Neural-network predictions for possibly hypothetical materials (not calculations)

With ML-r2SCAN, we obtain for Rh as a dilute alloying solute in Au an impurity solution energy relative to its pure element of 0.53 eV.
Calculations on tetragonal O6Sr2TaTm (I4/m) with ML-r2SCAN (remark: without LO-TO splitting) yield a highest-frequency Γ mode without LO–TO splitting of 827 cm⁻¹.
Calculations on the orthorhombic CCr3Zn(110) surface (Cmcm) with ML-PBEsol yield an electron work function of 4.42 eV.
With ML-r2SCAN+rVV10, we obtain for hexagonal AlBiKMgSTe3 (P6322) a B_0 of 26.3 GPa.
Calculations on a dilute S solute in W (Im-3m) with ML-r2SCAN yield an impurity solution energy relative to its pure element of 2.77 eV.
With ML-r2SCAN+U+rVV10, we obtain for CaOBr (Pmmn) a hole effective mass m_h* of 1.61 m₀.
Calculations on an a-TbO0.91N0.39 gate dielectric on Ge with ML-r2SCAN with hybrid band edges (remark: a learned potential made the glass; this method failed a lab check; 4f levels left out) yield a ΔE_c (barrier for electrons) of 1.63 eV.
With ML-r2SCAN+rVV10 with HSE06 band edges, we obtain for rutile-type ZnF2 (100) covered by CuZn (110) an n-type SBH of 1.31 eV.
Calculations on CoPt/a-ZrO2 with ML-r2SCAN (remark: a learned potential made the glass) yield an ideal work of separation with unrelaxed surfaces of 1.76 J m-2.
With ML-HSE06, we obtain for rhombohedral BrGeLaMg (R-3m) an estimated E_g of 1.26 eV.
With ML-r2SCAN and r2SCAN+rVV10, we obtain for monoclinic Bi4SeTe5 (Cm) a total (electronic + ionic) dielectric constant of 83.
With ML-PBEsol, we obtain for tetragonal Ag12Ge3Ta (P4/mmm) an E_f of 0.11 eV atom⁻¹.
Calculations on substitutional K on the Ba site (KBa) in orthorhombic AuBaLaS2Se (Cmcm) with ML-r2SCAN+rVV10 with HSE06 band edges (remark: further charges may be stable) yield a (0/-) CTL above the VBM of 0.08 eV.
Calculations on orthorhombic NiO16Sn16Sr47 (Fmm2) with ML-r2SCAN yield a G of 31.8 GPa.
With ML-RPBE, we obtain for the orthorhombic Ca2SrZn2(061) surface (Cmmm) an E_ad of H using RPBE of -0.46 eV.
Calculations on Si on Mg's site in MgPdPt2O6 (Cmmm) with ML-HSE06 (remark: further charges may be stable) yield a (+/0) CTL above the VBM of 1.36 eV.